Estimates, from a fitted model

compound | ML-estimated Debye temperature [K]
Be₂Ca₄Sn₃ 309
TbMn₆Sn₅.₉In₀.₁ 310
AsSBr 160
Co₂Se₄Zn 296
Zr₂Ga₀.₆Ni₀.₄ 303
Ge₅Ir₄ 243
InMn₂V 341
P3InPt (I4mm) 327
FeSe₀.₇₃₁₉S₀.₂₃₁₁ 219
BaBi 140
CCdCo₃ 415
Sc0.9Zr0.1 331
Cu₅NaTe₂ 204
LuGaCu4 311
ClMoNi 272
AsScTe 306